Surrogate-model predictions for real and hypothetical materials (not simulated directly).

compound & space group & functional & remark & result \\
\hline
tetragonal Rb$_{5}$Ta$_{2}$Nb$_{3}$O$_{10}$F$_{10}$ & I4/m & ML-r2SCAN & - & high-frequency dielectric constant 3.21 \\
Cr(110) on KCl(110) (rock salt structure) & - & ML-r2SCAN+rVV10 & this method failed a lab check & work of separation 0.59 J m-2 \\
(10$\bar{1}$)-oriented monoclinic Ba$_{2}$Hf$_{5}$N$_{8}$ surface & C2/m & ML-r2SCAN & - & E$_{surf}$ 0.99 J m-2 \\
hydrogen in silver at 600 K & - & ML-r2SCAN & - & grain boundary segregation free energy 0.00 eV \\
trigonal Li$_{3}$NaMo$_{2}$O$_{8}$ & P$\bar{3}$ & ML-r2SCAN & - & ε$_{s}$ 6.30 \\
rhombohedral AuTi$_{2}$(AsO$_{4}$)$_{3}$ & R$\bar{3}$c & ML-HSE06 & - & estimated E$_{gap}$ 3.29 eV \\
triclinic AlBeThN$_{3}$ & P1 & ML-r2SCAN & - & electron effective mass m* 0.90 m0 \\
cubic In$_{2}$CuTeAs$_{2}$Se$_{2}$ & P23 & ML-G0W0 with spin-orbit coupling & - & estimated E$_{gap}$ 0.77 eV \\